Crystal, Space group, System, Theory, Result
rhombohedral LiPb(11-20)/sulvanite-type Cu3TaTe4(110) stack, -, -, ML-r²SCAN+rVV10, interface dipole -0.2 eV
La3Ni3Al, "Cmcm, No. 63", "neutral Al-site vacancy, aluminum chemical potential at its upper limit", ML-r²SCAN, unrelaxed formation energy 2.1 eV
Fe2Rh3, "I4/mmm, No. 139", -, ML-r²SCAN, permittivity at 633 nm (ε1) -2
Y2MgFe4Ga3, P-4m2, -, ML-r²SCAN, colour CIELAB (L*) 78
PuF2, "Fm-3m, No. 225", -, ML-r²SCAN, absorption of a small sphere in water (700 to 1350 nm) 5.7 μm²/μm³
N2Zn, "P4_2/mnm, No. 136", "neutral Zn-site vacancy, zinc chemical potential at its upper limit", ML-r²SCAN, change of net moment 0.0 μB
Cr2Pt6PB, R-3m, -, ML-r²SCAN, universal anisotropy index 1.1
MnCu4In, "Cmmm, No. 65", -, ML-r²SCAN, log moment slope with log volume 0.4